Values estimated by a neural network (not calculations)

ML-HSE06 hybrid DFT predicts that the (10-2) surface of BaSrThZrO6 (space group P-1) (from the bulk band edges) has a VBM depth below vacuum of 5.97 eV.
ML-r2SCAN meta-GGA predicts that Ca5C4Se (space group Cm) has a formation energy per atom of -0.56 eV atom⁻¹.